Estimated by a model fitted to DFT

* monoclinic HfO2, nearest-neighbor pair of Ti substituting for Hf and a B atom occupying a Hf site: ML-estimated HSE06 (remark: shallow levels aren't counted) energy of the 0/-1 transition above the valence band top 0.99 eV
* 4H-SiC, interstitial Li next to interstitial N: ML-HSE06 binding energy (positive if they attract) (between neutral defects) 3.03 eV
* α-Al2O3, Ag_Al substitution paired with a Mo_Al substitution: ML-estimated HSE06 (remark: shallow levels aren't counted) thermodynamic charge transition level (+3/+2) from the valence band 0.17 eV
* Ga2O3 (C2/m), +1 state of Al interstitial, β-phase: estimated HSE06 migration barrier 1.22 eV
* monoclinic ZrO2, first-neighbour pair formed by a vacancy on the O sublattice and Ag at a site normally held by Zr: surrogate HSE06 E_B (neutral) 6.95 eV